The (Ba_Ir + Ir_Ba) defect complex in Sn2Ir2Ba (space group P21/c) (charge: 0) was studied in ML-DFT-r2SCAN, where its formation energy of a close antisite pair equals 4.10 eV.